{"compound": "Ca5 Ge2 N6", "space_group": "C2/c, monoclinic", "system": "calculated at 300 K", "method": "ML-r2SCAN+rVV10", "mode-heat-capacity-weighted average anharmonic linewidth as a percentage of frequency": 4.22}
{"compound": "Al6 Cr1 O18 Sc1 Sr6", "space_group": "R-3, rhombohedral", "system": "calculated at 300 K", "method": "ML-r2SCAN+U", "mode-heat-capacity-weighted average anharmonic linewidth as a percentage of frequency": 2.09}
{"compound": "Cr2 Ge1 O4", "space_group": "C2/c, monoclinic", "system": "calculated at 300 K", "method": "ML-r2SCAN+U", "mode-heat-capacity-weighted average anharmonic linewidth as a percentage of frequency": 1.32}
{"compound": "In3 Mn3 O18 Sb2 Sn1", "space_group": "Pmmm, orthorhombic", "system": "calculated at 300 K", "method": "ML-r2SCAN+U", "mode-heat-capacity-weighted average anharmonic linewidth as a percentage of frequency": 1.30}
{"compound": "Ca1 Cd1 P2 Sr1", "space_group": "Cmc2_1, orthorhombic", "system": "calculated at 300 K", "method": "ML-r2SCAN+rVV10", "mode-heat-capacity-weighted average anharmonic linewidth as a percentage of frequency": 1.84}
{"compound": "Al5 Au1 S8", "space_group": "P-31m, trigonal", "system": "calculated at 300 K", "method": "ML-r2SCAN+rVV10", "mode-heat-capacity-weighted average anharmonic linewidth as a percentage of frequency": 3.23}
{"compound": "BaCdZnF6", "space_group": "P-1", "system": "at 300 K", "method": "ML-r2SCAN+U", "mode-heat-capacity-weighted average anharmonic linewidth as a percentage of frequency": 6.44}
{"compound": "Mg2GaNbO6", "space_group": "R3", "system": "at 300 K", "method": "ML-DFT-r2SCAN", "mode-heat-capacity-weighted average anharmonic linewidth as a percentage of frequency": 2.29}
{"compound": "Ca1 F3 Li1", "space_group": "Pm-3m, cubic", "system": "calculated at 300 K", "method": "ML-DFT-r2SCAN", "mode-heat-capacity-weighted average anharmonic linewidth as a percentage of frequency": 6.96}
{"compound": "CaSnF6", "space_group": "R-3", "system": "at 300 K", "method": "ML-DFT-r2SCAN", "mode-heat-capacity-weighted average anharmonic linewidth as a percentage of frequency": 7.23}
{"compound": "Br2 Co1", "space_group": "Pmmn, orthorhombic", "system": "calculated at 300 K", "method": "ML-r2SCAN+U+rVV10", "mode-heat-capacity-weighted average anharmonic linewidth as a percentage of frequency": 2.88}
{"compound": "As1 O4 Sm1", "space_group": "I4_1/acd, tetragonal", "system": "calculated at 300 K", "method": "ML-DFT-r2SCAN", "mode-heat-capacity-weighted average anharmonic linewidth as a percentage of frequency": 1.35}
{"compound": "At6 Ba1 Rh1 Sb1", "space_group": "P312, trigonal", "system": "calculated at 300 K", "method": "ML-DFT-r2SCAN", "mode-heat-capacity-weighted average anharmonic linewidth as a percentage of frequency": 4.19}
{"compound": "Ga5 Gd3 H1 Ho1 O12 Se1", "space_group": "F-43m, cubic", "system": "calculated at 300 K", "method": "ML-DFT-r2SCAN", "mode-heat-capacity-weighted average anharmonic linewidth as a percentage of frequency": 2.78}
{"compound": "Ba1 Mo2 O5", "space_group": "Cmcm, orthorhombic", "system": "calculated at 300 K", "method": "ML-r2SCAN+U", "mode-heat-capacity-weighted average anharmonic linewidth as a percentage of frequency": 2.60}
{"compound": "Au1 Cr1 O2", "space_group": "R-3m, rhombohedral", "system": "calculated at 300 K", "method": "ML-DFT-r2SCAN", "mode-heat-capacity-weighted average anharmonic linewidth as a percentage of frequency": 0.55}